YCoNi5P3 (space group I4mm) by ML-r2SCAN => formation energy per atom -0.74 eV per atom